# Approximate values from a learned model

ML-r2SCAN+rVV10 gives a film of ferroelectric orthorhombic HfO2(100) on tetragonal CoSn2(101) (remark: this method failed a lab check) an interfacial work of separation of 0.78 J m⁻².
ML-r2SCAN meta-GGA gives La3Pd8In (space group R3m) a predicted electronic band gap of 0.00 eV.
ML-HSE06 hybrid DFT predicts that a N_O center in Au2BaO4 (space group I4_1/a, No. 88) (remark: further charges may be stable) has a (0/-) thermodynamic transition level above the valence band edge of 2.44 eV.
an ML model of a learned potential predicts that amorphous Y43Al33La15Si9 oxide has a volumetric mass density of 4.50 g cm⁻³.
ML-HSE06 hybrid DFT predicts that IrRhFeTa (space group Pmmm, No. 47) has a predicted electronic band gap of 0.00 eV.
ML-r2SCAN meta-GGA predicts that AuPt2Ir3Zn13Nb (space group P4mm, No. 99) has a predicted electronic band gap of 0.00 eV.
ML-HSE06 hybrid DFT predicts that a Nb_Zr center in ZrZnN2 (space group P3m1, No. 156) (remark: further charges may be stable) has a (0/-) thermodynamic transition level above the valence band edge of 2.69 eV.
ML-r2SCAN meta-GGA gives the interchange of one Cs atom and one Y atom in Y2Rb4CsFrF12 (space group Pm, No. 6) (charge: 0) a close anti-site pair energy of 1.76 eV.
ML-r2SCAN meta-GGA gives Rh4ScMg5 (space group P4/mmm, No. 123) a rigidity modulus of 47.8 GPa.
ML-r2SCAN meta-GGA predicts that CaSrGe2Te2O12 (space group P312, No. 149) (temperature: 300) has an isotropic average of the lattice thermal conductivity tensor at room temperature without isotopic disorder (phonon Boltzmann equation, r2SCAN meta-GGA) of 8.2 W/m-K.
ML-r2SCAN meta-GGA gives Co65P27Y8 glass (remark: a learned potential made the glass; the modulus is about 15% above a fully relaxed glass's) a tensile modulus of 155 GPa.
ML-r2SCAN+rVV10 predicts that a film of cubic SrF2(111) on orthorhombic SnS(100) (remark: this method failed a lab check) has an interfacial work of separation of 0.28 J m⁻².
ML-HSE06 hybrid DFT predicts that Gd3Lu4FeH8O8 (space group P-4m2) has a predicted electronic band gap of 2.87 eV.
ML-r2SCAN+rVV10 with HSE06 band edges predicts that hexagonal ZnO(10-10) on a chalcopyrite AgInTe2(001) substrate has a valence band offset (film relative to the substrate) of -1.79 eV.
an ML model of the study of adsorption in HSE06 (starting from r2SCAN's structures) gives the (001) face of GaNiCa (space group P4/nmm, No. 129) a hybrid-DFT (HSE06) adsorption energy for *Cl of -2.42 eV.
ML-r2SCAN meta-GGA gives the (103) face of CuZn11Hf3 (space group P-42m, No. 111) a vacuum work function of 4.21 eV.